Properties predicted by machine learning (not simulated directly).

| formula | theory | remark | barrier height Φ_Bn [eV] |
|---|---|---|---|
| monolayer GaTe on NiTe2 | ML-r2SCAN+rVV10 with HSE06 band edges | this method failed a lab check | 0.92 |
| WSi2(110)/monolayer SnS | ML-r2SCAN+rVV10 with HSE06 band edges | this method failed a lab check | 0.79 |
| ZrC(100)/monolayer GaTe | ML-r2SCAN+rVV10 with HSE06 band edges | this method failed a lab check | 0.49 |
| Sb(0001)/monolayer SnS | ML-r2SCAN+rVV10 with HSE06 band edges | this method failed a lab check | 1.09 |
| ZrSiSe/monolayer Bi2Se3 | ML-r2SCAN+rVV10 with HSE06 band edges | this method failed a lab check | -0.42 |
| ZrN(100)/monolayer WS2 | ML-r2SCAN+rVV10 with HSE06 band edges | this method failed a lab check | 0.20 |
| Sb(0001)/monolayer BiOBr | ML-r2SCAN+rVV10 with HSE06 band edges | this method failed a lab check | -0.19 |
| Pt(111)/monolayer ZrNCl | ML-r2SCAN+rVV10 with HSE06 band edges | this method failed a lab check | 0.64 |
| Ru(11-20)/monolayer GaSe | ML-r2SCAN+rVV10 with HSE06 band edges | this method failed a lab check | 1.04 |
| monolayer MoTe2 on Sb(0001) | ML-r2SCAN+rVV10 with HSE06 band edges | this method failed a lab check | 0.35 |
| Ti(0001)/monolayer phosphorene | ML-r2SCAN+rVV10 with HSE06 band edges | this method failed a lab check | 0.84 |
| monolayer ZrS3 on Ti2CCl2 | ML-r2SCAN+rVV10 with HSE06 band edges | this method failed a lab check | 0.23 |
| TiC(100)/monolayer PdSe2 | ML-r2SCAN+rVV10 with HSE06 band edges | this method failed a lab check | 0.93 |
| ZrTe2/monolayer Sb2Te3 | ML-r2SCAN+rVV10 with HSE06 band edges | this method failed a lab check | 0.42 |
| Sn(101)/monolayer PtS2 | ML-r2SCAN+rVV10 with HSE06 band edges | this method failed a lab check | 0.78 |
| Sn(101)/monolayer WSSe (S side down) | ML-r2SCAN+rVV10 with HSE06 band edges | this method failed a lab check | 0.53 |